Values estimated by a neural network for possibly hypothetical materials.

We ran ML-r2SCAN+rVV10 on yttrium pyrogermanate(110) surface (space group C2/c) and found that its E_vac − E_VBM is 6.99 eV.
When SrMg2O3(011) surface (space group Immm) is calculated with ML-r2SCAN, the E_vac − E_VBM is 3.71 eV.